Estimates for ideal, clean interfaces

According to estimated r2SCAN+rVV10, P-3m1 SrZn2As2(0001) on P63mc CdSe(10-10) has a work of separation of 0.8 J/m².

At the estimated r2SCAN+rVV10 level, Os(0001) on HfC(001) (rock salt structure) (remark: this method has passed no lab check, and failed one on pairs that react) shows a work of separation of 3.4 J/m².

According to estimated r2SCAN+rVV10, Pm-3m Ni3Ge(110) on Pm-3m CoAl(110) has a work of separation of 4.3 J/m².

According to estimated r2SCAN+rVV10, P63/mcm Ti5Si3(10-10) on P-421c Pd4S(001) has a work of separation of 4.7 J/m².

At the estimated r2SCAN+rVV10 level, Cu(001) on YTaO4(−111) (M′-fergusonite structure) (remark: this method failed a lab check: a work of adhesion's change between two substrates) shows a work of separation of 0.9 J/m².

According to estimated r2SCAN+rVV10, P4_132 Mo3Al2C (100) on Pm-3m ZrRu (100) has a work of separation of 4.8 J/m².

According to estimated r2SCAN+rVV10, Pm-3n Mo3Ga (100) on I-4 BAsO4 (100) (remark: this method failed a lab check: work of separation) has a work of separation of 1.6 J/m².

At the estimated r2SCAN+rVV10 level, P3_121 IrGe4 (0001) on P6_3/mmc Zn (10-10) shows a work of separation of 1.9 J/m².

At the estimated r2SCAN+rVV10 level, Fm-3m Pt (111) on I4_1/amd TiO2 (101) (remark: this method failed a lab check: work of separation) shows a work of separation of 0.9 J/m².

According to estimated r2SCAN+rVV10, P6_222 NbGe2 (0001) on P6_3/mmc Os (10-10) has a work of separation of 4.9 J/m².

According to estimated r2SCAN+rVV10, Fm-3m LaMg3 (110) on Cmcm ScGe (010) has a work of separation of 1.5 J/m².

At the estimated r2SCAN+rVV10 level, P4_2/mnm MgF2 (110) on F-43m TbNiSb (100) shows a work of separation of 1 J/m².